Predictions of a model fitted to DFT for real and hypothetical materials (not first-principles results):

Crystal; Method; Remark; Ev(first layer) - Ev(second layer) [eV]
GaSb0.5625P0.4375/AlAs0.9375Sb0.0625 heterostructure, pseudomorphic on GaAs(001); ML-HSE06+SOC; this method failed a lab check; 0.89
In0.125Ga0.875Sb/Al0.875Ga0.125Sb on In0.3125Ga0.6875Sb(001); ML-HSE06+SOC; this method failed a lab check; 0.41
In0.75Ga0.25As/MgSe0.375Te0.625 on InP(001); ML-HSE06+SOC; this method failed a lab check; 0.72
Al0.1875Ga0.8125Sb/InSb heterostructure, pseudomorphic on AlSb(001); ML-HSE06+SOC; this method failed a lab check; -0.33